Estimated by a model fitted to DFT

AgMg(110) on N-ended TaN(11−21) (ε-TaN structure); estimated r²SCAN+rVV10 (remark: this method has passed no lab check, and failed one on pairs that react); interfacial cleavage energy 2.01 J/m²
I4/mmm strontium orthotitanate (001)/P3̄m1 praseodymium oxysulfide (011̄1) stack; estimated r²SCAN+rVV10; work of separation (WoS) 0.99 J/m²
P3̄m1 titanium diselenide (0001)/Fm3̄m nickel (111) stack; estimated r²SCAN+rVV10; work of separation (WoS) 1.6 J/m²
I4/mmm indium (001)/P4/mbm potassium tetrafluoroaluminate (001) stack; estimated r²SCAN+rVV10 (remark: this method failed a lab check: work of separation); work of separation (WoS) 0.16 J/m²
P6/mmm LaCu2(0001) on Pm-3n Nb3Sn(100); estimated r²SCAN+rVV10; work of separation (WoS) 3.36 J/m²
P2₁/m vanadium pentoxide (001)/P4₂/nmc zirconia (001) stack; estimated r²SCAN+rVV10; work of separation (WoS) 0.45 J/m²
P4₂/mnm tantalum dioxide (101)/P31c silicon nitride (101̄0) stack; estimated r²SCAN+rVV10 (remark: this method failed a lab check: work of separation); work of separation (WoS) 2.07 J/m²
I4/mmm indium (101)/P6₃/mmc thulium (101̄0) stack; estimated r²SCAN+rVV10; work of separation (WoS) 2.3 J/m²
interface between tantalum (110) and B-terminated magnesium diboride (0001); estimated r²SCAN+rVV10 (remark: this method has passed no lab check, and failed one on pairs that react); interfacial cleavage energy 7.63 J/m²
interface between nickel (001) and tantalum pentoxide (100); estimated r²SCAN+rVV10 (remark: this method failed a lab check: a work of adhesion's change between two substrates); interfacial cleavage energy 1.44 J/m²
P63/mmc Zr2InN(0001) on Pnma Sr2Ge(001); estimated r²SCAN+rVV10 (remark: this method failed a lab check: work of separation); work of separation (WoS) 1.69 J/m²
P-3m1 Ta2C(0001) on P63/mcm Zr5Al3C(0001); estimated r²SCAN+rVV10; work of separation (WoS) 4.45 J/m²
Pnma Ir₃Si₄ (100)/I4₁/a CaZnF₄ (001) stack; estimated r²SCAN+rVV10 (remark: this method failed a lab check: work of separation); work of separation (WoS) 1.09 J/m²
Im3̄m iron (110)/F4̄3m gallium arsenide (111)A stack; estimated r²SCAN+rVV10 (remark: this method failed a lab check: work of separation); work of separation (WoS) 2.48 J/m²
TiAl(101) on MgCO3(10−14) (calcite structure); estimated r²SCAN+rVV10 (remark: this method failed a lab check: a work of adhesion's change between two substrates); interfacial cleavage energy 0.68 J/m²
Cmce Ga(100) on Cmcm LaRh(001); estimated r²SCAN+rVV10; work of separation (WoS) 2.39 J/m²
Fm3̄m lead fluoride (110)/Fm3̄m cesium hexachloroplumbate(IV) (110) stack; estimated r²SCAN+rVV10; work of separation (WoS) 0.18 J/m²
P6₃/mmc palladium monotelluride (101̄0)/Fm3̄m Co₂MnGa (110) stack; estimated r²SCAN+rVV10; work of separation (WoS) 2.18 J/m²
Pnma BaCu₂Se₂ (001)/F4̄3m TaRuSb (110) stack; estimated r²SCAN+rVV10; work of separation (WoS) 2.29 J/m²
interface between hafnium (0001) and Ti-terminated calcium titanate (010); estimated r²SCAN+rVV10 (remark: this method failed a lab check: a work of adhesion's change between two substrates); interfacial cleavage energy 2.83 J/m²
P3₁21 IrGe₄ (101̄1)/P4/mmm CuAu (001) stack; estimated r²SCAN+rVV10; work of separation (WoS) 2.65 J/m²
Cmcm Pd₃S (001)/Pm3̄m SmRh (110) stack; estimated r²SCAN+rVV10; work of separation (WoS) 2.86 J/m²
interface between palladium (111) and B-terminated vanadium diboride (0001); estimated r²SCAN+rVV10 (remark: this method has passed no lab check, and failed one on pairs that react); interfacial cleavage energy 4.14 J/m²
Pnma calcium hydride (100)/F4̄3m zinc selenide (110) stack; estimated r²SCAN+rVV10; work of separation (WoS) 0.71 J/m²
Fd3̄m YRh₂ (111)/Pm3̄m VRh₃ (111) stack; estimated r²SCAN+rVV10; work of separation (WoS) 4.03 J/m²
Pm-3m LuPd(110) on Fddd TiGe2(010); estimated r²SCAN+rVV10; work of separation (WoS) 2.33 J/m²
P6₃/mmc niobium gallium carbide (0001)/Pnma ZrPtGe (100) stack; estimated r²SCAN+rVV10; work of separation (WoS) 4.18 J/m²
P6₃/mmc titanium monoselenide (101̄0)/Fd3̄m silicon (111) stack; estimated r²SCAN+rVV10 (remark: this method failed a lab check: work of separation); work of separation (WoS) 1.55 J/m²
Cmcm Sr₃Sn₂O₇ (100)/P4̄3m copper tantalum telluride (100) stack; estimated r²SCAN+rVV10; work of separation (WoS) 0.78 J/m²
Fm3̄m copper (110)/P3̄m1 platinum diselenide (0001) stack; estimated r²SCAN+rVV10; work of separation (WoS) 1.35 J/m²
Fd3̄m ZrMo₂ (110)/Pm3̄n Nb₃Pt (110) stack; estimated r²SCAN+rVV10; work of separation (WoS) 5.79 J/m²
P63/mcm Hf5Ge3(10-10) on Fm-3m NiSi2(110); estimated r²SCAN+rVV10; work of separation (WoS) 3.73 J/m²